Surrogate-model predictions

wurtzite BeO, one Ti atom in place of a host Be atom paired with Te substituting for O at nearest-neighbour distance by ML-estimated HSE06 (remark: shallow levels aren't counted) -> (-2/-4) level measured from the valence band maximum 9.42 eV
Si2N2O [Cmc21], C on Si's site next to Lu on Si's site by ML-HSE06 -> E_B (neutral) 1.21 eV
wurtzite AlN, Be on Al's site next to Na on Al's site by ML-HSE06 -> binding energy (attraction positive) for Be_Al(0) + Na_Al(+1) → Be_Al–Na_Al(+1) 0.82 eV
baddeleyite (ZrO2), complex of a P_Zr substitution and a missing O atom by estimated HSE06 -> binding energy associated with P_Zr(+1) + v_O(+2) → P_Zr–v_O(+3) 0.7 eV